Zn5TiBa [P4/mmm, no. 123]
functional: ML-r2SCAN
formation enthalpy with spin-orbit coupling: -0.10 eV per atom

ordered Zr2Sn0.5Ge0.5C [P-6m2, no. 187]
functional: ML-r2SCAN
formation enthalpy with spin-orbit coupling: -0.88 eV per atom

IrMo4Co3Ga10La2 [P-4m2, no. 115]
functional: ML-r2SCAN
formation enthalpy with spin-orbit coupling: -0.29 eV per atom

Pd12Sn5Ni8Zn5Sc10 [R-3m, no. 166]
functional: ML-r2SCAN
formation enthalpy with spin-orbit coupling: -0.67 eV per atom

Mg2Cu2Zr3O8 [C2/m]
functional: ML-r2SCAN
formation enthalpy with spin-orbit coupling: -2.78 eV per atom

CsTh2Te6 [Amm2]
functional: ML-r2SCAN
formation enthalpy with spin-orbit coupling: -1.30 eV per atom

Zr2TiPtC [R-3m]
functional: ML-r2SCAN
formation enthalpy with spin-orbit coupling: -0.93 eV per atom

Au3SnZn4Ba2 [P-4m2, no. 115]
functional: ML-r²SCAN+rVV10
formation enthalpy with spin-orbit coupling: -0.51 eV per atom